formula, symmetry, case, functional, remark, midgap formation energy [eV]
CsLaCdTe3, Cmcm, "interstitial Te, in the growth that favours it most", ML-r2SCAN+rVV10 with HSE06 band edges, further charges may be stable, 1.2